Machine-learning estimates, not calculations

With surrogate r²SCAN+rVV10, we obtain for the SrCaGe(001)/CaS(100) interface a work of separation of 0.62 J/m².
Calculations on the V3B2(100)/Sm(0001) interface with surrogate r²SCAN+rVV10 yield a work of separation of 3.45 J/m².
Calculations on the NbIr(100)/tetragonal YSi2(001) interface with surrogate r²SCAN+rVV10 yield a work of separation of 4.67 J/m².
With surrogate r²SCAN+rVV10, we obtain for the LaCu2(0001)/ZrSiSe(001) interface a work of separation of 1.66 J/m².
With surrogate r²SCAN+rVV10, we obtain for the ScNi2(110)/Ta5B6(010) interface a work of separation of 5.47 J/m².
Calculations on the NbAs2(10-1)/Hf3Al3C5(0001) interface with surrogate r²SCAN+rVV10 yield a work of separation of 2.46 J/m².
Calculations on the NbGe2(10-10)/Co2MnGa(110) interface with surrogate r²SCAN+rVV10 yield a work of separation of 3.23 J/m².
With surrogate r²SCAN+rVV10, we obtain for the Au(100)/TaRuSb(110) interface (remark: this method failed a lab check: work of separation) a work of separation of 2.83 J/m².
Calculations on the PtP2(110)/tetragonal BaTiO3(110) interface with surrogate r²SCAN+rVV10 yield a work of separation of 1.37 J/m².
With surrogate r²SCAN+rVV10, we obtain for the BaCu2O2(100)/La4Ti3O12(0001) interface a work of separation of 1.33 J/m².
With surrogate r²SCAN+rVV10, we obtain for the Co2Si(100)/TiS3(101) interface (remark: this method failed a lab check: work of separation) a work of separation of 2.84 J/m².
Calculations on the LaZn5(0001)/Ir(100) interface with surrogate r²SCAN+rVV10 yield a work of separation of 4.68 J/m².
With surrogate r²SCAN+rVV10, we obtain for the Mg(0001)/LaRh(001) interface a work of separation of 1.64 J/m².
With surrogate r²SCAN+rVV10, we obtain for P63/mmc Re(10-10) on I4/mmm NbPd3(001) a work of separation of 5.46 J/m².
With surrogate r²SCAN+rVV10, we obtain for Ni(001) on AlPO4(10−12) (berlinite structure) (remark: this method failed a lab check: a work of adhesion's change between two substrates) a work of separation of 1.11 J/m².
With surrogate r²SCAN+rVV10, we obtain for the Cu6Sn5(001)/Zr3O(10-11) interface a work of separation of 2.91 J/m².
With surrogate r²SCAN+rVV10, we obtain for the Mo3Al2C(100)/PbS(100) interface (remark: this method failed a lab check: work of separation) a work of separation of 1.78 J/m².
Calculations on the Cu2ZnSnS4(100)/CaZnF4(001) interface with surrogate r²SCAN+rVV10 yield a work of separation of 0.45 J/m².
With surrogate r²SCAN+rVV10, we obtain for I-42m V3S(100) on Pnnm Pd2B(010) a work of separation of 2.98 J/m².
Calculations on P63/mmc PdTe(10-10) on P4/mbm Ta3B2(111) with surrogate r²SCAN+rVV10 yield a work of separation of 2.73 J/m².
Calculations on the InAs(110)/c-BN(110) interface with surrogate r²SCAN+rVV10 yield a work of separation of 0.46 J/m².
With surrogate r²SCAN+rVV10, we obtain for P-6m2 GaSe(0001) on Cmcm Ta3N5(001) a work of separation of 0.4 J/m².
Calculations on the fcc Co(100)/LaP(100) interface with surrogate r²SCAN+rVV10 (remark: this method failed a lab check: work of separation) yield a work of separation of 2.22 J/m².
With surrogate r²SCAN+rVV10, we obtain for the ZrTe(10-11)/hexagonal Co(10-10) interface a work of separation of 3.11 J/m².